Estimates, from a fitted model

Columns: ML-estimated elastic constant C44 [GPa]; ML-estimated shear modulus [GPa]; ML-estimated Debye temperature Θ_D [kelvin]
Fe0.26Pd0.74 = 90 64 323
Cr3Hg (Pm-3n) = 61 61 331
Ni54Co23Si23 = 119 88 474
SbS = 24.2 15.5 202
Sn0.8V0.2 = 34.0 37.5 223
KRbSiI4Br2 = 5.6 4.89 106
Cu2SiS4 = 25.1 22.2 304
Ni0.16Fe0.84 = 105 68 426
Mn2GaC2Ti = 107 98 558
YFe (Pm-3m, #221) = 38.1 33.6 297
Al0.23Sc0.77N = 175 161 853
TbCr2B15 = 170 179 951
Y3Mn3SiPd2 = 47.9 42.7 280
Ga0.82Au0.18 = 28.5 28.7 240
Ni0.98Au0.02 = 123 80 449
SrNi2AsVO8 = 47.8 44.3 423